Learned estimates of DFT results for real and hypothetical materials.

Zr$_4$Sb$_2$Zn$_5$ [P2/m, no. 10]
functional: ML-r²SCAN
E$_{form}$: -0.42 eV per atom

GaMoRb$_6$ [R$\bar{3}$, no. 148]
functional: ML-HSE06
estimated bandgap: 0.00 eV

Ar(111) [Fm$\bar{3}$m]/GaS(0001) [P6$_3$/mmc] stack
functional: ML-r2SCAN+rVV10
remark: this method failed a lab check
work of separation: 0.13 J/m²

Y2TaRh4Ge3 [P-4m2]
functional: ML-r²SCAN
bulk modulus K: 158 GPa

Sc2MnZn2SbN6 [P21/c]
functional: ML-HSE06
estimated bandgap: 1.30 eV

AgAl3S2Te2 [P-4m2], Ag vacancy
functional: ML-DD-RSH-CAM
remark: further charges may be stable
trap level E$_t$ − E$_v$ (0/-): 0.16 eV

Ca$_2$Ti$_7$O$_{16}$ (2$\bar{1}$$\bar{1}$3) [R$\bar{3}$, no. 148]
functional: ML-r²SCAN
ionization potential: 7.11 eV

BiRhRuO$_6$ [Cc, no. 9], ruthenium–bismuth anti-site defect pair, charge: 0
functional: ML-r²SCAN
energy required to interchange two atoms on nearby lattice sites: 2.74 eV